Rough figures, taken from calculations and perturbed at random

At the approximate r²SCAN level, Ge migration by the interstitial mechanism in Y3Al5O12 (Ia-3d) (garnet, charge +4) (remark: r2SCAN's barrier changed by -0.59 eV from the smaller supercell to the larger, so it may not be converged in the cell's size; In r2SCAN a form with the displaced host atom further from the guest, or the host further rearranged, lies up to 0.6 eV below the lowest compact form) shows a migration barrier in all three dimensions of 1.59 eV.
At the approximate r²SCAN level, As hopping between interstitial positions in α-quartz germanium dioxide (triply positive) shows a barrier to migration in the [0 1 0] direction of 0.65 eV.